Crystal  Symmetry  System  Theory  Remark  Result
Rb4ICl3  Cmmm, No. 65  Cl and I on each other's sites, charge: 0  ML-r2SCAN+rVV10  -  close anti-site pair energy -0.1 eV
MgSnO2F2  Pca21  -  ML-r2SCAN meta-GGA  -  K_0 133 GPa
SmGaIr2Rh  Imm2, No. 44  -  ML-r2SCAN meta-GGA  4f levels left out  estimated bandgap 0.0 eV
BaNbF7  P21/m  -  ML-r2SCAN meta-GGA  -  hole effective mass 9 m_e
(211) La3Mn7Fe3C4 surface  P4/mbm, No. 127  -  ML-r2SCAN meta-GGA  -  electron work function 3.2 eV
ZnO2H2(010) (P212121) on GeO2(100) (P42/mnm)  -  -  ML-r2SCAN+rVV10  this method failed a lab check  ideal work of separation 1.1 J m⁻²
Ba2ReCo6H9  P-31m, No. 162  -  ML-r2SCAN meta-GGA  -  K_0 91 GPa
iridium (Ir)  R-3m, No. 166  dilute Mn solute  ML-r2SCAN+rVV10  -  ΔH_sol (elemental solute reference) -0.7 eV